crystal	space group	method	lowest Drude plasma frequency [eV]
BaRh$_{3}$Si	P4/nmm	ML-DFT (r2SCAN)	2.31
TiIrZn$_{2}$	Pmmn	ML-DFT (r2SCAN)	3.19
Mn$_{3}$Zn$_{3}$SiNi$_{16}$Au	C2/m	ML-DFT (r2SCAN)	3.56
N$_{3}$FeZn$_{2}$	Cmmm	ML-DFT (r2SCAN)	0.97
tetragonal TbRh₂Pd₂	I4/mmm	ML-DFT (r2SCAN)	3.89
MgLa$_{2}$HfAs$_{4}$	P2/m	ML-r2SCAN+rVV10	1.27
MgHf$_{2}$V	P4/mmm	ML-DFT (r2SCAN)	2.24
Sr$_{2}$MgZn$_{4}$Ga$_{3}$	P$\bar{4}$m2	ML-DFT (r2SCAN)	4.85